{"compound": "Ga8BaAs4", "space_group": "I4/m, #87", "method": "ML-r2SCAN", "ε_2 at 3 eV excluding the intraband (Drude) term": 22.3}
{"compound": "Al2VNi", "space_group": "P4/mmm, #123", "method": "ML-r2SCAN", "ε_2 at 3 eV excluding the intraband (Drude) term": 14.1}
{"compound": "TaZn2Ga3Ni4", "space_group": "Pmm2", "method": "ML-r2SCAN", "ε_2 at 3 eV excluding the intraband (Drude) term": 13.6}
{"compound": "Ag3Cu8Al2", "space_group": "P4mm", "method": "ML-r2SCAN", "ε_2 at 3 eV excluding the intraband (Drude) term": 7.43}
{"compound": "Th3Ir3Sb2Bi", "space_group": "Amm2, #38", "method": "ML-r2SCAN", "ε_2 at 3 eV excluding the intraband (Drude) term": 18.7}
{"compound": "GaAu2Ca5", "space_group": "I4/mcm, #140", "method": "ML-r2SCAN", "ε_2 at 3 eV excluding the intraband (Drude) term": 3.34}
{"compound": "SrIn2Ba3Si", "space_group": "Fd-3m, #227", "method": "ML-r2SCAN", "ε_2 at 3 eV excluding the intraband (Drude) term": 8.4}
{"compound": "Sn2BaInTe4", "space_group": "Fmm2, #42", "method": "ML-r2SCAN+rVV10", "ε_2 at 3 eV excluding the intraband (Drude) term": 16.4}
{"compound": "Al3Ir2Yb", "space_group": "Cmmm, #65", "method": "ML-r2SCAN", "ε_2 at 3 eV excluding the intraband (Drude) term": 7.75}
{"compound": "CoGa6", "space_group": "Cmcm", "method": "ML-r2SCAN", "ε_2 at 3 eV excluding the intraband (Drude) term": 24.2}
{"compound": "Sn3La8Mg", "space_group": "P3m1, #156", "method": "ML-r2SCAN", "ε_2 at 3 eV excluding the intraband (Drude) term": 11.4}
{"compound": "Th4C2S", "space_group": "R-3m", "method": "ML-r2SCAN", "ε_2 at 3 eV excluding the intraband (Drude) term": 9.0}
{"compound": "Ti4LaN6", "space_group": "Cmcm, #63", "method": "ML-r2SCAN", "ε_2 at 3 eV excluding the intraband (Drude) term": 10.9}
{"compound": "Ga5Zn4Au2", "space_group": "P4/nbm, #125", "method": "ML-r2SCAN", "ε_2 at 3 eV excluding the intraband (Drude) term": 10.9}
{"compound": "Ta3Nb2Ge15Pt60", "space_group": "P4/mmm, #123", "method": "ML-r2SCAN", "ε_2 at 3 eV excluding the intraband (Drude) term": 24.5}
{"compound": "In3GeO4", "space_group": "I4/mmm, #139", "method": "ML-r2SCAN+rVV10", "ε_2 at 3 eV excluding the intraband (Drude) term": 3.81}
{"compound": "Mo3Nb4Ti4", "space_group": "C2/m, #12", "method": "ML-r2SCAN", "ε_2 at 3 eV excluding the intraband (Drude) term": 19.5}
{"compound": "NiRhSb", "space_group": "P-62m, #189", "method": "ML-r2SCAN", "ε_2 at 3 eV excluding the intraband (Drude) term": 12.2}
{"compound": "HfTi2Ni9", "space_group": "I4/mmm", "method": "ML-r2SCAN", "ε_2 at 3 eV excluding the intraband (Drude) term": 25.6}
{"compound": "YbGe6Rh9Pb", "space_group": "R3m", "method": "ML-r2SCAN", "ε_2 at 3 eV excluding the intraband (Drude) term": 13.3}
{"compound": "Co3Mn3Ge2", "space_group": "Pna2_1, #33", "method": "ML-r2SCAN", "ε_2 at 3 eV excluding the intraband (Drude) term": 17.2}
{"compound": "ZnEuGeS4", "space_group": "Fddd, #70", "method": "ML-r2SCAN", "ε_2 at 3 eV excluding the intraband (Drude) term": 1.65}
{"compound": "Ni6Co3ZnMg", "space_group": "R3m, #160", "method": "ML-r2SCAN", "ε_2 at 3 eV excluding the intraband (Drude) term": 11.6}
{"compound": "Sc3AlIr2Ca2", "space_group": "Cm, #8", "method": "ML-r2SCAN", "ε_2 at 3 eV excluding the intraband (Drude) term": 10.8}
{"compound": "NiMn3", "space_group": "P2_1/m, #11", "method": "ML-r2SCAN", "ε_2 at 3 eV excluding the intraband (Drude) term": 18.4}
{"compound": "Co2Fe3La2Ge", "space_group": "P-6, #174", "method": "ML-r2SCAN+rVV10", "ε_2 at 3 eV excluding the intraband (Drude) term": 14.1}
{"compound": "BiSe2", "space_group": "P4/nmm, #129", "method": "ML-r2SCAN", "ε_2 at 3 eV excluding the intraband (Drude) term": 18.2}
{"compound": "AuIr3", "space_group": "Pm-3n, #223", "method": "ML-r2SCAN", "ε_2 at 3 eV excluding the intraband (Drude) term": 15.1}
{"compound": "Ru2CuV4Mn2Ta", "space_group": "P2, #3", "method": "ML-r2SCAN", "ε_2 at 3 eV excluding the intraband (Drude) term": 24.0}
{"compound": "BNb4Se8", "space_group": "F-43m", "method": "ML-r2SCAN", "ε_2 at 3 eV excluding the intraband (Drude) term": 9.4}
{"compound": "Pd3Ag4Ga3Mg23Y5", "space_group": "F-43m, #216", "method": "ML-r2SCAN", "ε_2 at 3 eV excluding the intraband (Drude) term": 9.8}
{"compound": "Ca2Zr8Sc2Zn3Sn2Rh3", "space_group": "I-4", "method": "ML-r2SCAN", "ε_2 at 3 eV excluding the intraband (Drude) term": 13.7}